Properties predicted by machine learning for materials that may not exist

crystal	symmetry	case	method	remark	result
YAgBi2S5	Cmc21	-	ML-r2SCAN+rVV10 shifted to the HSE06 gap	-	lowest photon energy with direct absorption coefficient α$_{dir}$ ≥ 10 μm⁻¹ 2.8 eV
hexagonal MoPt$_{3}$	P6$_{3}$/mmc, hexagonal	(11-20) surface plane	ML-r²SCAN	-	isotropic surface stress f (tensile positive) 3.8 N/m
rhombohedral Tl$_{8}$NpS$_{6}$	R-3, rhombohedral	-	ML-r2SCAN+rVV10	-	density ρ 7.8 g/cm3
InGaAs$_{2}$ (100) [P-4m2] [zincblende (110)] covered by Ti$_{8}$C$_{5}$ (0001) [R-3m]	-	-	ML-r2SCAN+rVV10 with HSE06 band edges	this method failed a lab check	p-type Schottky barrier height 0.7 eV
Ca2SbAgZn	P21/m	-	ML-r²SCAN	-	ε″ (interband, 1.5 eV) 14
GeOSe	Cc	-	ML-r²SCAN	-	E$_{CB2}$ − E$_{CB1}$ 1.3 eV
BaCaMgSbAs	Cmc21	-	ML-r2SCAN+rVV10 and r2SCAN	-	max. thickness-shear k² 4 %
monoclinic Na$_{2}$In$_{2}$Te$_{3}$Se	C2, monoclinic	(001) surface plane	ML-r2SCAN+rVV10	-	isotropic surface stress f (tensile positive) 0.2 N/m